Surrogate-model predictions for materials that may not exist (not calculations)

| Compound | Space group | Theory | Highest zone-centre LO frequency [cm-1] |
|---|---|---|---|
| FN4SiY3 | No. 62 | ML-r2SCAN meta-GGA | 972 |